Estimates, from a fitted model

# ML-estimated highest phonon frequency [wavenumbers]; ML-estimated enthalpy of formation [eV/atom]
CuMgF4 610 -2.86
S23Mo8 550 -0.64
Li2PtC2 1900 -0.17
TbInSn2Se7 240 -0.83
HfTeO5 (C2/c) 890 -2.26
Cs7SrBi2B15O30 1500 -2.48
Cs2Li18S17 500 -1.20
Nb2Co4S9 430 -0.80
Sr2CeTa2As6 280 -0.99
CsYS2 280 -2.17
Eu2TaSe2I2Cl5 340 -1.74
Ag2SbS3 350 -0.19
SrH2CNLi3 2200 -0.52
TaIrZr4 230 -0.41
NaCClO 1600 -1.34
CsCuP2 440 -0.39
Rb2W7O22 1100 -2.21
GeC0.995N0.005 790 0.15
AlN3 1700 -0.18
K6MgBr8 200 -2.01
Ni2FeAsO6 (R3) 750 -1.49
Co0.9Mn0.1O 490 -1.36
Rb0.09Cs2.91Bi2Br9 190 -1.37
Al3GdO12Yb4 770 -3.67